A fitted model's guesses for possibly hypothetical materials (not first-principles results)

| Crystal | Symmetry | Method | Unscreened Drude plasma frequency ħω_p [eV] |
|---|---|---|---|
| CaRhSi2 | Cmcm | ML-r²SCAN | 5.01 |
| Ga10Cu18Si7 | P2/c | ML-r²SCAN | 5.03 |
| HfNi14TeSe21 | I4mm | ML-r²SCAN | 2.01 |
| TiNb2Pd | P4mm | ML-r²SCAN | 4.58 |
| Ti2CoGa3 | P63/mmc | ML-r²SCAN | 2.41 |
| La2Cu9Ni3 | P2_1/c | ML-r²SCAN | 3.24 |
| Mg2GaZn | Imm2 | ML-r²SCAN | 8.14 |
| Ca2Mg4GaCu | Amm2 | ML-r²SCAN | 4.29 |
| Ca7Ga7Fe7Co8P14 | P-3m1 | ML-r²SCAN | 1.72 |
| Ba5Mg8NiC2O4 | Pnma | ML-r²SCAN | 1.91 |
| Ir9CuAl2 | P4/mmm | ML-r²SCAN | 4.73 |
| LaYZrNbB8 | Pmm2 | ML-r²SCAN | 3.97 |